Rough figures, taken from calculations and perturbed at random.

Approximate HSE06 predicts the metastable charge-state transition level (+/0) under the CBM for an interstitial hydrogen atom neighboring a silicon-on-aluminum substitution in rhombohedral lanthanum aluminate to be about 2.28 eV.
Note on Ca on Al's site next to Ge on Al's site in wurtzite AlN (P63mc): metastable charge-state transition level (-/2-) under the CBM with approximate HSE06 is 1.01 eV.
Evaluating the metastable charge-state transition level (+/0) under the CBM for a carbon interstitial neighboring a boron-on-carbon substitution in 4H-silicon carbide (remark: B_C–C_i(+1) has rearranged away from the named sites) with approximate HSE06 gives about 0.33 eV.
What does approximate HSE06 give for the metastable charge-state transition level (-/2-) under the CBM of a titanium-site vacancy neighboring a niobium-on-titanium substitution in anatase titanium dioxide (I4_1/amd, No. 141)? 1.40 eV.
Note that the approximate HSE06 metastable charge-state transition level (3-/4-) under the CBM for P on Si's site next to P on Si's site in HfSiO4 (I41/amd) (remark: some electrons of P_Si–P_Si(-4) may be the host's own; P_Si–P_Si(-4) may not be converged) is about 1.10 eV.
According to approximate HSE06, the metastable charge-state transition level (0/-) under the CBM for a chlorine-on-oxygen substitution neighboring a carbon-on-oxygen substitution in monoclinic zirconia (P2_1/c, No. 14) (remark: a level of C_O–Cl_O may be missing) equals 2.36 eV.
Approximate HSE06 puts the metastable charge-state transition level (0/-) under the CBM for a hafnium-site vacancy in hafnon (hafnium silicate) at about 5.12 eV.
For a silicon interstitial neighboring a substitutional germanium impurity in diamond cubic silicon, the approximate HSE06 metastable charge-state transition level (+/0) under the CBM is about 0.9 eV.
